Formula & Method & Remark & Result \\
\hline
amorphous Sb68Al25Y7 oxynitride with 33% N & ML-r²SCAN & a learned potential made the glass & estimated gap with tail states 2.13 eV \\
melt-quenched amorphous As7Ge40S37Sb16 & ML-HSE06 & a learned potential made the glass & estimated gap without tail states 1.66 eV \\
melt-quenched amorphous As23S55Sb5Se17 & ML-HSE06 & a learned potential made the glass & estimated gap without tail states 2.39 eV \\
melt-quenched amorphous Ge30Sb18Se46Si6 & ML-r2SCAN+D3 & a learned potential made the glass & estimated gap without tail states 1.33 eV \\